Estimates, from a fitted model

# ML-estimated relative permittivity
Ta₂CaZn₃O₉ | 24.7
FCl (Fm3̄m, #225) | 3.68
Ag₂TaO₃ | 24.4
NiH₅C₅IN₃O₂ | 4.18
MoH4GeN2O4 (P2/c) | 6.5
Er₃Al₃SiSe₁₂Pd | 12.3
SeCl2 | 5.2
V₄CaRb₂O₁₂ | 9.4
Ba3LaSb3O12 | 16.6
Ca₄YAl₀.₀₆B₂.₉₄O₁₀ | 10.4
ErSeO₃ | 10.7
PbZr0.92Ti0.08O3 (P4mm) | 123
FeNd₃O₆ | 17.9
Al₀.₉₅B₀.₀₅N | 9.5
Ba2NiGe2O7 | 9.0
InEuO₃ | 17.2